# Surrogate-model predictions for real and hypothetical materials (not first-principles results)

Task: estimate the ML-r2SCAN + SOC result for C11H11BrN2O2S (space group P-1, #2).
Answer: VB spin-splitting coefficient α 0.0000 eV Å

Q: What does ML-r2SCAN + SOC give for Li2Bi5AuO11 (space group P1)?
A: The VB spin-splitting coefficient α is 0.1811 eV Å.

Q: What does ML-r2SCAN + SOC give for Y4N2S3 (space group C2/c)?
A: The VB spin-splitting coefficient α is 0.0000 eV Å.

Task: estimate the ML-r2SCAN + SOC result for Ag6 Ca1 Ce1 K2 Tb2 Te10 (space group P2/m, #10).
Answer: VB spin-splitting coefficient α 0.0000 eV Å

Q: What does ML-r2SCAN + SOC give for NaC4O3N2H4Br (space group C2/c, #15)?
A: The VB spin-splitting coefficient α is 0.0000 eV Å.

Q: What does ML-r2SCAN + SOC give for Cl3 I3 K8 O1 (space group R-3m, #166)?
A: The VB spin-splitting coefficient α is 0.0000 eV Å.

Task: estimate the ML-r2SCAN + SOC result for Cu1 La1 N2 Sr1 (space group Cmce, #64).
Answer: VB spin-splitting coefficient α 0.0000 eV Å

Q: What does ML-r2SCAN + SOC give for B16 H12 N2 (space group P21/c, #14)?
A: The VB spin-splitting coefficient α is 0.0000 eV Å.

Q: What does ML-r2SCAN + SOC give for Br5 Cl7 Mg6 (space group Amm2, #38)?
A: The VB spin-splitting coefficient α is 0.0807 eV Å.

Task: estimate the ML-r2SCAN + SOC result for O4 Rb5 Tb1 (space group Pmmn, #59).
Answer: VB spin-splitting coefficient α 0.0000 eV Å

Q: What does ML-r2SCAN + SOC give for Na2 Se5 Sn2 (space group C2/c, #15)?
A: The VB spin-splitting coefficient α is 0.0000 eV Å.

Task: estimate the ML-r2SCAN + SOC result for Ag1 Ba1 Sc1 Te3 (space group Pnma, #62).
Answer: VB spin-splitting coefficient α 0.0000 eV Å

Q: What does ML-r2SCAN + SOC give for C10H8N2O6V2Mg (space group P-1, #2)?
A: The VB spin-splitting coefficient α is 0.0000 eV Å.

Task: estimate the ML-r2SCAN + SOC result for Ca2 Ce1 S4 (space group Pbam, #55).
Answer: VB spin-splitting coefficient α 0.0000 eV Å

Q: What does ML-r2SCAN + SOC give for AgAcTiS4 (space group P-1)?
A: The VB spin-splitting coefficient α is 0.0000 eV Å.

Task: estimate the ML-r2SCAN + SOC result for At1 Br2 Cs2 Tl1 (space group I4/mmm, #139).
Answer: VB spin-splitting coefficient α 0.0000 eV Å

Q: What does ML-r2SCAN + SOC give for Ca2 S6 Sb1 Y1 (space group Fm-3m, #225)?
A: The VB spin-splitting coefficient α is 0.0000 eV Å.

Q: What does ML-r2SCAN + SOC give for Li2 O6 Ta1 V1 (space group P4/mmm, #123)?
A: The VB spin-splitting coefficient α is 0.0000 eV Å.

Task: estimate the ML-r2SCAN + SOC result for YTlOS2 (space group P4/nmm).
Answer: VB spin-splitting coefficient α 0.0000 eV Å

Task: estimate the ML-r2SCAN + SOC result for Br5 Na1 Sr1 Tl2 (space group Cmc21, #36).
Answer: VB spin-splitting coefficient α 0.1321 eV Å

Q: What does ML-r2SCAN + SOC give for Li2Ba5W3O15 (space group P63mc)?
A: The VB spin-splitting coefficient α is 0.0549 eV Å.

Task: estimate the ML-r2SCAN + SOC result for C16H15NO3S (space group P-1, #2).
Answer: VB spin-splitting coefficient α 0.0000 eV Å

Task: estimate the ML-r2SCAN + SOC result for Ba2GeTe3 (space group P-3m1).
Answer: VB spin-splitting coefficient α 0.0000 eV Å

Q: What does ML-r2SCAN + SOC give for Cr1 K2 O7 Se1 (space group P21/c, #14)?
A: The VB spin-splitting coefficient α is 0.0000 eV Å.

Task: estimate the ML-r2SCAN + SOC result for ordered Cs0.5Rb0.5BH4 (space group R-3m, #166).
Answer: VB spin-splitting coefficient α 0.0000 eV Å

Task: estimate the ML-r2SCAN + SOC result for ordered KTe0.5Se1.5 (space group P3, #143).
Answer: VB spin-splitting coefficient α 0.1867 eV Å

Q: What does ML-r2SCAN + SOC give for ordered NaAlWSe3.5S1.5 (space group P-1, #2)?
A: The VB spin-splitting coefficient α is 0.0000 eV Å.

Task: estimate the ML-r2SCAN + SOC result for K1 Sb2 Te6 Th1 (space group P21/c, #14).
Answer: VB spin-splitting coefficient α 0.0000 eV Å

Q: What does ML-r2SCAN + SOC give for As4 Ca6 O17 Sr1 (space group R-3m, #166)?
A: The VB spin-splitting coefficient α is 0.0000 eV Å.

Task: estimate the ML-r2SCAN + SOC result for Cd2 Fr2 S3 (space group C2/m, #12).
Answer: VB spin-splitting coefficient α 0.0000 eV Å

Task: estimate the ML-r2SCAN + SOC result for C13H9ZnP5O5 (space group P-1, #2).
Answer: VB spin-splitting coefficient α 0.0000 eV Å

Task: estimate the ML-r2SCAN + SOC result for O6 Sc3 Y1 (space group R-3, #148).
Answer: VB spin-splitting coefficient α 0.0000 eV Å